Approximate values: calculated results with some random noise added.

Result for Va$_{Ir}$-mediated Cr$_{Ir}$ diffusion in fcc Ir, approximate r2SCAN level, vacancy formation energy: about 1.4 eV.
For reference, the approximate r2SCAN vacancy formation energy for vacancy-mediated vanadium diffusion on the Nb sublattice in bcc Nb is about 3.2 eV.
Applied to Cu migration by the vacancy mechanism in Ir (Fm-3m, fcc, on Ir's site, paired with a vacancy of Ir), approximate r2SCAN gives the vacancy formation energy as 1.55 eV.
Result for Va$_{Mo}$-mediated Mg$_{Mo}$ diffusion in bcc Mo, approximate r2SCAN level, vacancy formation energy: about 3.4 eV.
